ML-DFT-r2SCAN predicts that MgSe (No. 186) has a minimum lattice contribution to the thermal conductivity of 0.585 W m-1 K-1.

ML-r2SCAN+rVV10 with HSE06 band edges predicts that La2SiO5(10-1) contacted by IrO2(100) (remark: this method failed a lab check) has a Schottky barrier height for holes of 2.31 eV.

ML-r2SCAN shifted to the HSE06 gap predicts that Hf4Nb2O13 (No. 46) has a Δn (long-wavelength limit) of 0.099.

ML-HSE06 + spin-orbit coupling predicts that Mg0.0625Zn0.9375O/GaN, pseudomorphic on GaN(0001) has an estimated band gap Eg of GaN of 3.01 eV.

ML-r2SCAN+rVV10 shifted to the HSE06 gap gives PaBr5 (C2/c) a direct absorption onset at α = 10 μm⁻¹ of 3.47 eV.

ML-DFT-r2SCAN predicts that Ti2CdPb3 (No. 65) has a density of 9.9 g/cm^3.

ML-r2SCAN+rVV10 predicts that CaSb2O6(11-20) on ScAlN2(100) [wurtzite (11-20)] has an interface dipole of 1.09 eV.

ML-DFT-r2SCAN predicts that CaSrPd2Ge2 (P-3m1) has a dip reflectance of 43.8 %.